Output of a DFT surrogate.

With ML-DFT-r2SCAN, we obtain for Al0.9Si0.1O1.127N0.282 glass (remark: a learned potential made the glass) a static relative permittivity of 9. With ML-DFT-r2SCAN, we obtain for the (11-22) surface of alpha-dicalcium silicate (P-3m1) a surface energy per unit area of 1.2 J m-2. Calculations on a neutral Cu vacancy in CaCu2Sb2 (I4/mmm) (Cu-rich) with ML-DFT-r2SCAN yield an energy of formation of -0.3 eV. With ML-r2SCAN+rVV10, we obtain for 39Bi2O3-38In2O3-23Lu2O3 glass (mol%) (remark: a learned potential made the glass) a density of 8.1 g/cm³. Calculations on monoclinic HfSe3(001)/tetragonal Ba3TiS5(001), lattice match 2 with ML-r2SCAN+rVV10 (remark: this method failed a lab check) yield a work of separation of 0.4 J m-2. Calculations on cubic HfIr3(100)/rhombohedral RbLuO2(10-11) with ML-r2SCAN+rVV10 (remark: this method failed a lab check) yield a work of separation of 1.2 J m-2. Calculations on Re(0001) on Na2O(110) (antifluorite structure) with ML-r2SCAN+rVV10 with HSE06 band edges yield an n-SBH of 0.4 eV. Calculations on Y2RhAu3Al4 (P-4m2) with ML-DFT-r2SCAN yield a shear modulus μ of 40 GPa. Calculations on the (221) surface of Ca3GeO (Pm-3m) (from the bulk band edges) with ML-DFT-HSE06 yield a valence band maximum below the vacuum level of 2.4 eV. With ML-r2SCAN+rVV10 with HSE06 band edges, we obtain for a hexagonal WSe2(0001)/cubic Rb2Se(111) stack a valence-band edge of WSe2 above that of Rb2Se of -0.6 eV. With ML-r2SCAN+rVV10, we obtain for a dilute solid solution of niobium in arsenic (R-3m) an E_sol relative to the pure solute element of 0.8 eV. Calculations on a S vacancy in Mg2Zn3SeS4 (I-4m2) (in the growth that favours it most) with ML-r2SCAN with HSE06 band edges (remark: further charges may be stable) yield a defect formation energy E^f for a mid-gap Fermi level of 2.1 eV. Calculations on Li2CaCrC2H2 (P63/mmc) with ML-DFT-r2SCAN yield an E_form of -0.2 eV atom⁻¹. Calculations on Ni incorporated on the Si sublattice in beta-silicon triboride with ML-r2SCAN with HSE06 band edges (remark: further charges may be stable) yield a transition level ε(0/-) measured from the VBM of 1.3 eV. Calculations on As28Si16Ti56 glass with ML-r2SCAN+rVV10 (remark: a learned potential made the glass) yield a modulus of elasticity of 130 GPa. Calculations on largely disordered Ta3Sr on amorphous Al2O3 with ML-DFT-r2SCAN (remark: a learned potential made the glass; this method failed a lab check) yield a WF_eff of 3.3 eV.